rhombohedral Sr3MgZrO6 (space group R-3c, no. 167) | ML-r2SCAN | arithmetic mean of the phonon frequencies: 288 cm-1
tetragonal Sc8Cu4Ag3 (space group I-4c2, no. 120) | ML-r2SCAN | imaginary part of the interband dielectric function at 5 eV: 6.4
Tl3AuCl2 (space group Immm) | ML-r2SCAN+rVV10 | cohesion energy calculated with SO coupling: 2.6 eV atom⁻¹
monoclinic CrNbSe4S (space group P21/m, no. 11) | ML-optB88-vdW | magnetic moment per atom: 0.00 μB/atom